Learned estimates of DFT results for known or invented materials:

ML-r2SCAN predicts that AlCu3Mn2 (Cmmm) has a lowest Drude plasma frequency of 3.80 eV.

ML-r²SCAN+rVV10 predicts that La6SbBi2S3 (C2/m) has a lowest Drude plasma frequency of 2.47 eV.